Estimates, from a fitted model

For each compound: ML-estimated average atomic volume [Å³]; ML-estimated elastic modulus E [gigapascals]
K₃DyGe₂O₇: 16.5 79
Cs2HgBr2N2O12: 17.1 23.8
Cr₂SiS₄: 18.6 81
AlGeSe₃: 24 49.5
DyTiO₃: 11.6 194
YCu₃(OAg)₆Br₃: 16.6 47.5
CaYb₂S₄: 23 81
Sr₂Sn₂PF₁₇: 14.9 43.6
InCu [P4/mmm]: 17.4 84
Yb₁₆Sr₁₇Pt₄Cu₈O₅₇: 13.3 139
Fe₃Ge₂H₂₄S₈N₁₂: 11.0 31.0
FeNa12Br2O12: 14.1 54
Gd2B17: 9.1 301
KHfAsO5: 15.3 104
BaSiGe: 27 71
TaTl₂AsS₇: 25 29.5